Surrogate-model predictions

Crystal; Method; Remark; Work of separation [J/m²]
hexagonal ScAl₃C₃(0001) deposited on cubic Cu₂O(111); estimated r2SCAN+rVV10; -; 1.9
Fm-3m Al(100) on F-43m ScPdSb(100); estimated r2SCAN+rVV10; this method failed a lab check: work of separation; 2.03